Surrogate-model predictions

We ran ML-predicted r²SCAN+rVV10 on Pnma PdGe(101) on C2/m TaAs2(20-1) and found that its ideal work of separation is 1.95 J/m2. We ran ML-predicted r²SCAN+rVV10 on P21/c Pt5Se4(001) on Cmcm TaB(010) and found that its ideal work of separation is 3.43 J/m2. When a cubic YPt₃(111)/hexagonal Ba₄Ta₂O₉(0001) junction is calculated with ML-predicted r²SCAN+rVV10 (remark: this method failed a lab check: work of separation), the ideal work of separation is 1.23 J/m2. When Cu₃Au(111)/ReO₃(110) is calculated with ML-predicted r²SCAN+rVV10 (remark: this method has passed no lab check, and failed one on pairs that react), the ideal work of separation is 0.84 J/m2. When Cd(0001) on Sr-ended SrVO3(001) (cubic perovskite structure) is calculated with ML-predicted r²SCAN+rVV10 (remark: this method has passed no lab check, and failed one on pairs that react), the ideal work of separation is 0.69 J/m2. We ran ML-predicted r²SCAN+rVV10 on a cubic HfRu(100)/cubic ErMg(111) junction and found that its ideal work of separation is 3.98 J/m2. When a cubic Bi₂Ir₂O₇(100)/TaN(101̄0) (P6̄m2) junction is calculated with ML-predicted r²SCAN+rVV10, the ideal work of separation is 1.3 J/m2. We ran ML-predicted r²SCAN+rVV10 on Nb(110)/Ta-terminated tungsten carbide-structured TaN(101̄1) (remark: this method has passed no lab check, and failed one on pairs that react) and found that its ideal work of separation is 4.58 J/m2. When a tetragonal XeF₂(101)/cubic SrS(100) junction is calculated with ML-predicted r²SCAN+rVV10, the ideal work of separation is 0.65 J/m2. When a cubic SrHg(100)/tetragonal AgLaOS(102) junction is calculated with ML-predicted r²SCAN+rVV10 (remark: this method failed a lab check: work of separation), the ideal work of separation is 1.38 J/m2. We ran ML-predicted r²SCAN+rVV10 on Cmcm Pd3S(110) on I-43m Pd16S7(110) and found that its ideal work of separation is 2.71 J/m2. We ran ML-predicted r²SCAN+rVV10 on a tetragonal MgSb₂O₆(100)/cubic CdTe(100) junction and found that its ideal work of separation is 0.54 J/m2.